Estimates, from a fitted model

Mg3GeI2, ML-estimated band gap: 1.37 eV (RT)
Ga5Tm3SiO14, ML-estimated elastic constant c44: 63 GPa (RT)